formula, theory, dens. [g/cc]
"a-SiTaOxNy (Si:Ta = 87:13, O:N = 76:24)", an ML model of a learned potential, 3.20
amorphous As71Y29 oxide, an ML model of a learned potential, 4.08
a-Si₀.₃Te₀.₀₈S₀.₆₂, an ML model of a learned potential, 1.91
a-Si₀.₄₆Y₀.₃₅Al₀.₁₉O₁.₇₃, an ML model of a learned potential, 3.46
"a-SiYOxNy (Si:Y = 88:12, O:N = 78:22)", an ML model of a learned potential, 2.78
amorphous Si56La44 oxynitride with 29% N, an ML model of a learned potential, 4.60
a-Ge₀.₀₈Sb₀.₂₂Se₀.₇, an ML model of a learned potential, 4.78
a-Al₀.₅₃La₀.₄₇O₁.₅, an ML model of a learned potential, 4.71